compound & symmetry & theory & reflectance (550 nm) [%] \\
\hline
ordered YPd2Ge0.5Si1.5 & P-4m2, No. 115 & ML-r2SCAN meta-GGA & 52.1 \\